cation-ordered rock-salt Li3NbO4(110)/cubic Y3Al5O12(110) interface by ML-r²SCAN+rVV10 with HSE06 band edges => hole barrier from the film into the substrate -0.25 eV